# Learned estimates of DFT results for materials that may not exist

ML-r²SCAN+rVV10, without spin-orbit coupling, averaged at 300 K, over all directions gives ordered GaTe0.5S2.5 [P1, triclinic] a ⟨mh*⟩ of 1.9 m_e. ML-DFT (r2SCAN) predicts that the (001) facet of HfTi2N4 [Pnma, orthorhombic] has a VBM depth below vacuum of 5.7 eV.